Surrogate-model predictions for possibly hypothetical materials (not first-principles results).

Compound  Space group  System  Functional  Remark  Result
EuVO4  I41/amd  at 300 K  ML-r2SCAN  -  isotopically pure lattice thermal conductivity 7.0 W m-1 K-1
FeTi$_4$CaSrAsO$_{12}$  P2$_1$  -  ML-HSE06  -  predicted VBM–CBM gap 2.11 eV
Hf$_3$As$_2$  C2/c  -  ML-r2SCAN  -  predicted VBM–CBM gap 0.00 eV
glassy (TiO$_2$)$_{0.91}$(SrO)$_{0.09}$  -  -  ML-r2SCAN+rVV10  a learned potential made the glass  ΔE$_f$ -3.33 eV per atom
amorphous Ta54Te46 oxide  -  -  ML-r2SCAN+rVV10  a learned potential made the glass  ΔE$_f$ -2.21 eV per atom
Pa$\bar{3}$ MgTe$_2$(110)/Pm$\bar{3}$m BaSnO$_3$(100)  -  -  ML-r2SCAN+rVV10 with HSE06 band edges  -  valence band offset (film relative to the substrate) 2.62 eV
WIn$_4$Cd$_2$Eu  I$\bar{4}$m2  V$_{In}$ (q = 0) center, indium chemical potential at its upper limit  ML-r2SCAN  -  formation energy 1.13 eV
MnAuNbS4  P-3m1  neutral Nb vacancy, Nb-rich  ML-r2SCAN+rVV10  -  formation energy 5.00 eV
Sr2CrO5  C2/m  -  ML-r2SCAN  -  predicted VBM–CBM gap 1.14 eV
HfDy$_2$O$_5$  Pmmm  -  ML-r2SCAN+D4  -  B$_0$ 158 GPa
Ta$_6$MgO$_{16}$  Pm  -  ML-HSE06  -  static ε$_r$ 51.1
In$_2$AgAsSe$_2$  Cm  As$_{In}$ center  an ML model of the study of a defect (r2SCAN+rVV10, against HSE06's band edges)  further charges may be stable  E$_f$(defect) at E$_F$ = (E$_V$ + E$_C$)/2 for the most favorable chemical potentials 1.29 eV
InGeSiP  Pmn2$_1$  at a temperature of 300 K  ML-r2SCAN+rVV10  -  isotopically pure lattice thermal conductivity 34 W m-1 K-1
CdPb$_3$S$_4$  R$\bar{3}$m  -  ML-r2SCAN+rVV10  -  heat of formation -0.67 eV per atom
glassy (Al$_2$O$_3$)$_{0.318}$(Y$_2$O$_3$)$_{0.233}$(TeO$_2$)$_{0.45}$  -  -  ML-r2SCAN  a learned potential made the glass  formation energy E$_f$ -2.78 eV per atom
Zn$_3$FeSc$_2$  R$\bar{3}$m  -  ML-r2SCAN  -  unscreened plasma frequency 4.18 eV
C$_{20}$H$_{34}$N$_4$O$_4$S$_2$  P$\bar{1}$  -  ML-r2SCAN+rVV10  -  elastic shear modulus 5.7 GPa
Cu$_6$TaNbSe$_8$  No. 216  -  ML-r2SCAN+rVV10  -  heat of formation -0.58 eV per atom
ScRu deposited on InGaAs$_2$(001)  -  -  ML-r2SCAN  -  γ$_{int}$ -0.54 J m-2
Zr$_4$Ba$_3$Te$_5$Se$_2$  R$\bar{3}$m  single Zr ↔ Te site swap, charge: 0  ML-r2SCAN+rVV10  -  defect formation energy E$_{form}$ of a closely spaced antisite pair 4.35 eV
TiRe on Si(110), with segregated Pt  -  -  ML-r2SCAN with HSE06 band edges  this method failed a lab check  electron Schottky barrier 0.51 eV
(001) Sn$_5$Sr$_3$Li$_6$ surface  Immm  -  ML-RPBE  -  oxygen adsorption energy calculated with the RPBE functional -1.07 eV
ZnCuPt$_2$  Fm$\bar{3}$m  -  ML-r2SCAN  -  heat of formation -0.41 eV per atom
Mg$_2$Y$_2$Ge$_3$  Pmc2$_1$  -  ML-r2SCAN  -  elastic shear modulus 47.6 GPa
Al$_2$SiS$_5$  Cmc2$_1$  -  ML-r2SCAN  -  orientation-averaged linear expansion coefficient α(300 K) 9.5 ×10⁻⁶ K⁻¹
Pm$\bar{3}$m LaSn$_3$(100)/R$\bar{3}$m AgScO$_2$(0001) interface  -  -  ML-r2SCAN+rVV10 with HSE06 band edges  this method failed a lab check  electron Schottky barrier 1.49 eV
amorphous Sn41Zn30In29 oxide  -  -  ML-r2SCAN+rVV10  a learned potential made the glass  ΔE$_f$ -1.72 eV per atom
PtCo$_2$Mg$_8$  Immm  -  ML-r2SCAN  -  unscreened plasma frequency 3.48 eV
Ti$_6$O$_3$N$_2$  C2/m  -  ML-r2SCAN  without LO-TO splitting  highest optical phonon frequency at Γ 609 cm^-1
ScCu$_3$La$_4$O$_9$  Pm$\bar{3}$n  at a temperature of 300 K  ML-r2SCAN  -  isotopically pure lattice thermal conductivity 3.5 W m-1 K-1
AlNaSi$_2$N$_4$  I$\bar{4}$  -  ML-r2SCAN  -  B$_0$ 195 GPa
SrZr0.5Ti0.5O3/LaGa0.5Sc0.5O3 on SrSnO3(001)  -  -  an ML model of a dielectric-dependent hybrid with spin–orbit coupling  this method failed a lab check  conduction band offset (second layer relative to the first layer) 2.00 eV